Rough figures, taken from calculations and perturbed at random

approximate HSE06 run on 4H-SiC, As incorporated on the Si sublattice complexed with H at an interstitial site finished: transition level above valence band (+2/0) = 1.56 eV
approximate HSE06 run on monoclinic ZrO₂, La incorporated on the Zr sublattice complexed with Sc incorporated on the Zr sublattice (remark: the host may rearrange around La_Zr–Sc_Zr(0)) finished: binding energy (positive if they attract) (between neutral defects) = 1.34 eV
approximate HSE06 run on m-HfO₂, Si incorporated on the Hf sublattice complexed with Li at an interstitial site (remark: some electrons of Si_Hf(-2) may be the host's own; some electrons of Li_i(-1) may be the host's own) finished: binding energy (positive if they attract) (Fermi level at the conduction band's bottom) = 0.88 eV
approximate HSE06 run on α-Al₂O₃, Ge incorporated on the Al sublattice complexed with N incorporated on the O sublattice finished: binding energy (positive if they attract) (Ge_Al(+1) + N_O(-1) → Ge_Al–N_O(0)) = 1.82 eV